Surrogate-model predictions for materials that may not exist (not simulated directly)

We ran ML-r²SCAN on Pt3Si (space group P-4m2) and found that its average linear thermal expansion coefficient at room temperature is 9.1 ×10⁻⁶ K⁻¹.

We ran ML-r²SCAN on CrB-type TiB and found that its average linear thermal expansion coefficient at room temperature is 5.9 ×10⁻⁶ K⁻¹.

We ran ML-r2SCAN, quasi-harmonic to first order on Mg2GeSiSb4 (space group I-4) and found that its direction-averaged linear expansion coefficient αL(300 K) computed with the r2SCAN functional is 5.6 ×10⁻⁶ K⁻¹.

When CoMn3 (space group Cmmm) is calculated with ML-r²SCAN, the average linear thermal expansion coefficient at room temperature is 13.7 ×10⁻⁶ K⁻¹.

When La5Cu2Sb (space group I4/mcm) is calculated with ML-r²SCAN, the average linear thermal expansion coefficient at room temperature is 14.0 ×10⁻⁶ K⁻¹.

When Ti6GaN (space group R-3) is calculated with ML-r2SCAN, quasi-harmonic to first order, the direction-averaged linear expansion coefficient αL(300 K) computed with the r2SCAN functional is 7.5 ×10⁻⁶ K⁻¹.

We ran ML-r²SCAN on Al6Sn5 (space group R-3c) and found that its average linear thermal expansion coefficient at room temperature is 12.6 ×10⁻⁶ K⁻¹.

We ran ML-r2SCAN+rVV10, quasi-harmonic to first order on Mg2SbS (space group P63/mmc) and found that its direction-averaged linear expansion coefficient αL(300 K) computed with the r2SCAN functional is 16.6 ×10⁻⁶ K⁻¹.

When Sr4Zr3TiO12 (space group Pm) is calculated with ML-r2SCAN, quasi-harmonic to first order, the direction-averaged linear expansion coefficient αL(300 K) computed with the r2SCAN functional is 8.6 ×10⁻⁶ K⁻¹.

When Ir4As3 (space group Pnma) is calculated with ML-r2SCAN, quasi-harmonic to first order, the direction-averaged linear expansion coefficient αL(300 K) computed with the r2SCAN functional is 8.0 ×10⁻⁶ K⁻¹.

We ran ML-r2SCAN, quasi-harmonic to first order on K6NpO6 (space group P2/c) and found that its direction-averaged linear expansion coefficient αL(300 K) computed with the r2SCAN functional is 21.7 ×10⁻⁶ K⁻¹.

When ScBeFe5Si2 (space group P63/mmc) is calculated with ML-r2SCAN, quasi-harmonic to first order, the direction-averaged linear expansion coefficient αL(300 K) computed with the r2SCAN functional is 9.0 ×10⁻⁶ K⁻¹.